Predictions of a model fitted to DFT for materials that may not exist:

1. InPt2Cu3 [Fddd, orthorhombic]: ML-r2SCAN interband part of Im ε(ω) at a photon energy of 5 eV 6.44
2. LiCr2O5 [Pnma, orthorhombic]: ML-r²SCAN+U energetic preference for ferromagnetism over the lowest-lying alternative ordering -13 meV per magnetic atom